Estimates from a network trained on simulations for known or invented materials

At the ML-r2SCAN with HSE06 band edges level, Nb on Zr's site in Sr2Zr3O8 in C2/m (remark: further charges may be stable) shows a (0/-1) acceptor level above the valence band of 4.84 eV.
According to ML-r2SCAN+rVV10 with HSE06 band edges, Li at the Mg position (Li(Mg)) in Ba1 Mg2 P2 in P-3m1 (remark: further charges may be stable) has a (0/-1) acceptor level above the valence band of 0.16 eV.
According to ML-r2SCAN+rVV10 with HSE06 band edges, S vacancy in Al4(P2S6)3 in C2 (remark: further charges may be stable) has a (0/-1) acceptor level above the valence band of 2.71 eV.
According to ML-DD-RSH-CAM, Mg at the La position (Mg(La)) in La2 Mo1 O5 in Pnma (remark: further charges may be stable) has a (0/-1) acceptor level above the valence band of 1.05 eV.
At the ML-HSE level, K on Ca's site in K14Ca2O9 in P-3 (remark: further charges may be stable) shows a (0/-1) acceptor level above the valence band of 0.93 eV.
According to ML-HSE, Li at the Zn position (Li(Zn)) in Zn2TiO4 (zinc orthotitanate) in Pnma (remark: further charges may be stable) has a (0/-1) acceptor level above the valence band of 0.63 eV.
According to ML-r2SCAN+rVV10 with HSE06 band edges, vanadium at the Zn position in Cd1 Se4 Zn3 in P-4m2 (remark: further charges may be stable) has a (0/-1) acceptor level above the valence band of 2.65 eV.
At the ML-r2SCAN with HSE06 band edges level, As on S's site in Cu2ZnSiS4 in Pc (remark: further charges may be stable) shows a (0/-1) acceptor level above the valence band of 1.06 eV.
At the ML-DD-RSH-CAM level, Ti on N's site in Ac2Mg5TiV2N10 in Pm (remark: further charges may be stable) shows a (0/-1) acceptor level above the valence band of 2.67 eV.
At the ML-r2SCAN+rVV10 with HSE06 band edges level, N on Te's site in AgMg2InTe4 in C2 (remark: further charges may be stable) shows a (0/-1) acceptor level above the valence band of 0.14 eV.
According to ML-DD-RSH-CAM, a vacant Ba site (Va(Ba)) in Ba6 La6 O18 Sr1 Zr1 in R-3 (remark: further charges may be stable) has a (0/-1) acceptor level above the valence band of 1.79 eV.
At the ML-r2SCAN+rVV10 with HSE06 band edges level, N on S's site in PtS2 in P-3m1 (remark: further charges may be stable) shows a (0/-1) acceptor level above the valence band of 0.86 eV.
At the ML-r2SCAN+rVV10 with HSE06 band edges level, Na at the K position (Na(K)) in Cd3 F8 K2 in R-3m (remark: further charges may be stable) shows a (0/-1) acceptor level above the valence band of 6.07 eV.
At the ML-HSE level, N at the Se position (N(Se)) in Cu2 Se3 Si1 in Cc (remark: further charges may be stable) shows a (0/-1) acceptor level above the valence band of 0.04 eV.
According to ML-r2SCAN with HSE06 band edges, N at the O position (N(O)) in AgInO2 (silver indium oxide) in R-3m (remark: further charges may be stable) has a (0/-1) acceptor level above the valence band of 0.90 eV.
At the ML-HSE level, Ge on O's site in RbLi(NO3)2 in R-3 (remark: further charges may be stable) shows a (0/-1) acceptor level above the valence band of 4.21 eV.